Estimated by a model fitted to DFT

estimated r²SCAN+rVV10 run on P6_3/mmc TiSe(10-10) on a P-3m1 Ho2O2Se(01-11) substrate (remark: this method failed a lab check: work of separation) finished: W_sep = 0.78 J/m2
estimated r²SCAN+rVV10 run on R-3c Zr3O(0001) on a Pm-3m Ni3Si(111) substrate finished: W_sep = 4.59 J/m2
estimated r²SCAN+rVV10 run on Im-3m V(110) on a Pm-3m TiTc(111) substrate finished: W_sep = 5.53 J/m2
estimated r²SCAN+rVV10 run on Fm-3m Pd(100) on an I4_1md NbP(101) substrate finished: W_sep = 4.09 J/m2
estimated r²SCAN+rVV10 run on P-6m2 ZrTe(11-20) on a Pnnm RuSb2(010) substrate (remark: this method failed a lab check: work of separation) finished: W_sep = 1.33 J/m2
estimated r²SCAN+rVV10 run on P6_3/mmc Ti2AlN(0001) on a R-3m YOF(01-12) substrate (remark: this method failed a lab check: work of separation) finished: W_sep = 1.79 J/m2
estimated r²SCAN+rVV10 run on P-3m1 Sc2C(01-11) on a Fm-3m BaSe(100) substrate (remark: this method failed a lab check: work of separation) finished: W_sep = 0.66 J/m2
estimated r²SCAN+rVV10 run on Pm-3m FeNi3(100) on a Fm-3m LaTe(100) substrate finished: W_sep = 2.15 J/m2
estimated r²SCAN+rVV10 run on P3_221 SiO2(10-10) on a P4/nmm AgLaOS(001) substrate finished: W_sep = 1.19 J/m2
estimated r²SCAN+rVV10 run on Pnma Fe3C(010) on a P-4m2 HgCdTe2(100) [zincblende (110)] substrate (remark: this method failed a lab check: work of separation) finished: W_sep = 1.92 J/m2
estimated r²SCAN+rVV10 run on P-6m2 MoP(0001) on Fm-3m Al(100) finished: W_sep = 4.73 J/m2
estimated r²SCAN+rVV10 run on I4/mmm In(101) on I4/mcm Zr2Ni(101) finished: W_sep = 2.61 J/m2
estimated r²SCAN+rVV10 run on I4_1md NbAs(001) on a Pm-3m Na3OCl(100) substrate (remark: this method failed a lab check: work of separation) finished: W_sep = 1.92 J/m2
estimated r²SCAN+rVV10 run on Fm-3m La(110) on an I4/mmm Gd2BiO2(101) substrate finished: W_sep = 2.25 J/m2
estimated r²SCAN+rVV10 run on Pm-3m NdCd(110) on I-4 Zr3Te(100) finished: W_sep = 2.26 J/m2
estimated r²SCAN+rVV10 run on Fd-3m YNi2(111) on a P4_2/mnm CoGa3(001) substrate finished: W_sep = 3.5 J/m2
estimated r²SCAN+rVV10 run on P213 PdGa(100) on P213 PtAl(100) finished: W_sep = 3.24 J/m2
estimated r²SCAN+rVV10 run on R-3c LaCuO3(01-12) on a Fm-3m Au(100) substrate finished: W_sep = 1.61 J/m2
estimated r²SCAN+rVV10 run on P4/mmm FePd(001) on Pm-3m ScAl3(100) finished: W_sep = 3.76 J/m2
estimated r²SCAN+rVV10 run on Li(110) on TiN(001) (rock salt structure) (remark: this method has passed no lab check, and failed one on pairs that react) finished: W_sep = 1.48 J/m2
estimated r²SCAN+rVV10 run on Cmcm V2B3(111) on a P6/mmm NbAu2(10-10) substrate finished: W_sep = 4.83 J/m2
estimated r²SCAN+rVV10 run on I4/mcm Ta2Ni(211) on a Pm-3m ZrRu(110) substrate finished: W_sep = 4.55 J/m2
estimated r²SCAN+rVV10 run on Pm-3m SrTiO3(100) on a P2_1/m HfSe3(001) substrate finished: W_sep = 0.48 J/m2
estimated r²SCAN+rVV10 run on Im-3m Nb(111) on a Pm-3m AuZn(100) substrate finished: W_sep = 3.87 J/m2